These calculated values have been blurred a little, so none is exact.

The approximate r2SCAN meta-GGA number for the metastable (3+/2+) thermodynamic transition level above the valence band edge of hafnium-site tin paired with oxygen-site carbon in monoclinic hafnium oxide is about 1.5 eV.
The table lists the approximate r2SCAN meta-GGA metastable (1+/0) thermodynamic transition level above the valence band edge for hafnium-site tantalum paired with oxygen-site carbon in ordered Hf0.5Zr0.5O2 (Pc, long-range-ordered alloy) as about 1.74 eV.
Within the approximate HSE06 hybrid DFT approximation, the metastable (0/1-) thermodynamic transition level above the valence band edge for Sc on Ce's site in ceria (CeO2) (Fm-3m) takes the value 0.6 eV.
In this work, the metastable (1-/2-) thermodynamic transition level above the valence band edge for hafnium-site barium paired with hafnium-site aluminum in monoclinic hafnium oxide (remark: the host may rearrange around Al_Hf–Ba_Hf(-1)) at the approximate PBE0 level is about 2.5 eV.
Using approximate r2SCAN meta-GGA, we find that the metastable (1-/2-) thermodynamic transition level above the valence band edge for aluminum-site hafnium paired with oxygen-site chlorine in corundum (alumina) (remark: the host may rearrange around Cl_O–Hf_Al(-2)) is 6.6 eV.
Entry for an oxygen-site vacancy paired with hafnium-site strontium in hafnium oxide (Pca2_1): approximate r2SCAN meta-GGA metastable (2-/3-) thermodynamic transition level above the valence band edge = about 4.9 eV.
With the approximate r2SCAN meta-GGA functional, the metastable (1-/2-) thermodynamic transition level above the valence band edge for C on Al's site next to N on O's site in α-Al2O3 (R-3c) works out to 4.3 eV.
The value we adopt for the approximate r2SCAN meta-GGA metastable (1-/2-) thermodynamic transition level above the valence band edge of hafnium-site strontium paired with hafnium-site silicon in ferroelectric orthorhombic hafnium oxide is about 0.91 eV.
In the approximate r2SCAN meta-GGA description of hydrogen at an interstitial site paired with an oxygen-site vacancy in m-hafnium oxide (remark: the atom fills the vacancy), the metastable (0/1-) thermodynamic transition level above the valence band edge is about 4.13 eV.
In the case of zirconium-site lanthanum paired with oxygen-site carbon in ordered Hf0.5Zr0.5O2 (Pc, long-range-ordered alloy), the metastable (2-/3-) thermodynamic transition level above the valence band edge from approximate r2SCAN meta-GGA is 2.87 eV.
The table lists the approximate HSE06 hybrid DFT metastable (0/1-) thermodynamic transition level above the valence band edge for an aluminum-site vacancy paired with aluminum-site magnesium in theta-alumina (remark: Mg_Al–v_Al can rearrange into a lower defect) as about 0.75 eV.
Note that the approximate r2SCAN meta-GGA metastable (4+/3+) thermodynamic transition level above the valence band edge for hydrogen at an interstitial site paired with oxygen-site sulfur in monoclinic hafnium oxide (P2_1/c) (remark: a level of S_O–H_i may be missing) is -0.06 eV.
For tin-site zinc paired with tin-site zinc in rutile tin dioxide (P4_2/mnm) (remark: the host may rearrange around Zn_Sn–Zn_Sn(+2)), the metastable (2+/1+) thermodynamic transition level above the valence band edge at the approximate HSE06 hybrid DFT level of theory is 0.56 eV.
What does approximate HSE06 hybrid DFT give for the metastable (1+/0) thermodynamic transition level above the valence band edge of hydrogen at an interstitial site paired with oxygen-site carbon in monoclinic gallium oxide? 2.9 eV.
According to approximate HSE06 hybrid DFT, the metastable (1-/2-) thermodynamic transition level above the valence band edge for hafnium-site lanthanum paired with hafnium-site aluminum in ferroelectric orthorhombic hafnium oxide equals about 1.69 eV.
For hydrogen at an interstitial site paired with oxygen-site nitrogen in m-zirconia (remark: N_O–H_i(+5) may not be converged), approximate r2SCAN meta-GGA gives the metastable (5+/4+) thermodynamic transition level above the valence band edge as 0.6 eV.
For the metastable (2+/1+) thermodynamic transition level above the valence band edge for an oxygen-site vacancy paired with beryllium-site boron in wurtzite beryllium oxide (P6_3mc) (remark: B_Be–v_O can rearrange into a lower defect), the approximate r2SCAN meta-GGA value is about 2.33 eV.
